Output of a DFT surrogate for real and hypothetical materials.

According to ML-r²SCAN+rVV10 with HSE06 band edges, Mg(0001) bonded to ThO2(111) has an electron barrier height of 1.63 eV.
According to ML-r²SCAN+rVV10 with HSE06 band edges, Hf(0001) bonded to LaAlO3(10−14) has an electron barrier height of 0.92 eV.
According to ML-r²SCAN+rVV10 with HSE06 band edges, Ir(111) bonded to Sr-terminated SrHfO3(010) has an electron barrier height of 2.98 eV.
According to ML-r²SCAN+rVV10 with HSE06 band edges, CuAu(101) on LaAlO3(10−10) (rhombohedral perovskite structure) has an electron barrier height of 2.18 eV.
At the ML-r²SCAN+rVV10 with HSE06 band edges level, Sn(100) bonded to LaGaO3(120) shows an electron barrier height of 2.04 eV.
According to ML-r²SCAN+rVV10 with HSE06 band edges, Bi(0001) on La-ended La2SiO5(010) (X1 oxyorthosilicate structure) has an electron barrier height of 2.87 eV.
At the ML-r²SCAN+rVV10 with HSE06 band edges level, Nb(110) bonded to Y2Si2O7(110) shows an electron barrier height of 1.79 eV.
According to ML-r²SCAN+rVV10 with HSE06 band edges, Ti(0001) bonded to Sn-terminated SrSnO3(010) has an electron barrier height of 0.13 eV.